Estimated by a model fitted to DFT

Compound, Method, Work of separation [J/m²]
P6/mmm YCu5(10-10) on I4/mmm NbPd3(001), ML-estimated r2SCAN+rVV10, 3.5
P63/mmc Co(10-10) on I41/amd YSi2(103), ML-estimated r2SCAN+rVV10, 3.2